Q: What does ML-GGA-PBEsol give for ThGe<sub>2</sub> (space group Cmmm, No. 65)?
A: The bulk resistivity at room temperature is 40.3 μΩ cm.

Q: What does ML-GGA-PBEsol give for MoC (space group Fm-3m)?
A: The bulk resistivity at room temperature is 18.7 μΩ cm.

Q: What does ML-r²SCAN give for Ti<sub>4</sub>Zn<sub>8</sub>Fe<sub>3</sub> (space group I4/mmm, No. 139)?
A: The bulk resistivity at room temperature is 47 μΩ cm.

Task: estimate the ML-r²SCAN result for V<sub>11</sub>CrIn<sub>2</sub>Si<sub>6</sub>B<sub>8</sub> (space group P-6m2, No. 187).
Answer: bulk resistivity at room temperature 38.0 μΩ cm

Q: What does ML-r²SCAN give for HgSnSbAs (space group Cc, No. 9)?
A: The bulk resistivity at room temperature is 76 μΩ cm.

Q: What does ML-r²SCAN give for Sr14Ca3Ga3Pt6Pb6N8 (space group Cmmm)?
A: The bulk resistivity at room temperature is 58 μΩ cm.

Q: What does ML-r²SCAN give for Sc<sub>7</sub>Ta<sub>5</sub>CuS<sub>8</sub> (space group C2/m, No. 12)?
A: The bulk resistivity at room temperature is 76 μΩ cm.

Task: estimate the ML-r²SCAN result for ErTi<sub>2</sub>C (space group Cmcm, No. 63).
Answer: bulk resistivity at room temperature 45.4 μΩ cm

Task: estimate the ML-r²SCAN result for Y<sub>2</sub>AlZn<sub>2</sub>Ag<sub>6</sub>Ru (space group Cm, No. 8).
Answer: bulk resistivity at room temperature 33.4 μΩ cm

Q: What does ML-r²SCAN give for Ge<sub>6</sub>AuSn (space group Amm2, No. 38)?
A: The bulk resistivity at room temperature is 40.8 μΩ cm.

Task: estimate the ML-r²SCAN result for Ti<sub>6</sub>Be<sub>2</sub>Si<sub>7</sub> (space group R-3m, No. 166).
Answer: bulk resistivity at room temperature 22.4 μΩ cm

Task: estimate the ML-r²SCAN result for KAg (space group Pm-3m, No. 221).
Answer: bulk resistivity at room temperature 22.4 μΩ cm

Q: What does ML-GGA-PBEsol give for Ti<sub>7</sub>P<sub>4</sub> (space group C2/m, No. 12)?
A: The bulk resistivity at room temperature is 119 μΩ cm.

Task: estimate the ML-PBEsol + spin-orbit coupling result for Sc<sub>4</sub>SnPd<sub>5</sub>O<sub>2</sub> (space group P6<sub>3</sub>/mmc, No. 194).
Answer: bulk resistivity at room temperature 57 μΩ cm

Q: What does ML-r²SCAN give for ScRhAs (space group F-43m)?
A: The bulk resistivity at room temperature is 52 μΩ cm.

Q: What does ML-r²SCAN give for MnNiAl<sub>4</sub> (space group P1, No. 1)?
A: The bulk resistivity at room temperature is 58 μΩ cm.

Q: What does ML-r²SCAN give for Re3Pt6Se10 (space group Pbam)?
A: The bulk resistivity at room temperature is 101 μΩ cm.

Q: What does ML-GGA-PBEsol give for Pd<sub>5</sub>Se<sub>8</sub> (space group F-43m, No. 216)?
A: The bulk resistivity at room temperature is 88 μΩ cm.

Q: What does ML-r²SCAN give for BaLa5AlGa4Ru (space group R3)?
A: The bulk resistivity at room temperature is 212 μΩ cm.

Q: What does ML-r²SCAN give for Sc3Zr4In (space group I4/mmm)?
A: The bulk resistivity at room temperature is 103 μΩ cm.

Q: What does ML-GGA-PBEsol give for Li<sub>6</sub>Ca<sub>8</sub>Sc<sub>20</sub>Al<sub>21</sub>N<sub>6</sub> (space group R3m, No. 160)?
A: The bulk resistivity at room temperature is 92 μΩ cm.

Task: estimate the ML-r²SCAN result for Y<sub>3</sub>NiIr<sub>2</sub>In<sub>3</sub> (space group P-62m, No. 189).
Answer: bulk resistivity at room temperature 42.8 μΩ cm

Task: estimate the ML-r²SCAN result for Y<sub>3</sub>Ag<sub>4</sub>Pd<sub>4</sub> (space group Imm2, No. 44).
Answer: bulk resistivity at room temperature 18.3 μΩ cm

Task: estimate the ML-r²SCAN result for KPa3P4 (space group R-3m).
Answer: bulk resistivity at room temperature 97 μΩ cm